Estimates, from a fitted model

# ML-estimated volume per atom [Å³]; ML-estimated thermal conductivity [W/(m K)]; ML-estimated hardness [GPa]
CeSeO<sub>3</sub>, 15.0 2.18 4.9
HgAs2H2Br14, 30 0.62 0.69
K<sub>0.03</sub>Cs<sub>0.97</sub>Na<sub>3</sub>PbO<sub>4</sub> (P-1, no. 2), 17.8 1.37 2.2
RbCaCoAsO<sub>5</sub>, 14.8 1.86 4.2
InNiO3, 10.4 6.8 10
Eu<sub>2</sub>CeC<sub>3</sub>S<sub>9</sub>F, 21 1.22 2.3
Cs<sub>8</sub>Co<sub>2</sub>OsBr<sub>6</sub>Cl<sub>10</sub>, 34 0.58 1.0
BN<sub>0.94</sub>As<sub>0.06</sub>, 8.4 77 33
Nd<sub>0.9</sub>Nb<sub>0.1</sub>MnSi, 19.7 2.96 6.0
LiOsO4, 12.4 3.41 3.8
YbHgPb, 27 12.6 1.1
HfSnH<sub>4</sub>NF<sub>7</sub>, 11.8 0.85 1.8
Fe<sub>2.8</sub>Mn<sub>0.2</sub>Ge, 12.3 8.9 4.7
Gd<sub>3</sub>NiGaO<sub>7</sub> (P6<sub>3</sub>, no. 173), 12.6 2.15 9
Ba2WS3F4, 21 1.08 2.2
Rb<sub>2</sub>Re<sub>3</sub>W<sub>2</sub>Se<sub>5</sub>N<sub>2</sub>, 23 1.98 3.5
BaCa(MoO4)2, 14.9 3.04 3.6
C<sub>6</sub>ClF<sub>5</sub>I<sub>3</sub>N, 20 0.97 1.4
Ta<sub>2</sub>H<sub>10</sub>W<sub>2</sub>O<sub>13</sub>, 9.7 2.00 3.9
EuVSeO<sub>5</sub>F, 13.1 2.13 5.1
AgNa<sub>3</sub>Sr<sub>2</sub>, 38 29.9 0.57
Ni<sub>9</sub>Se<sub>8</sub>, 15.7 11.4 1.5
Ag<sub>2</sub>Mo<sub>2</sub>Se<sub>7</sub>, 22 1.03 1.7
Cs<sub>3</sub>EuMo<sub>3</sub>O<sub>12</sub> (Pnma, no. 62), 19.9 1.50 3.6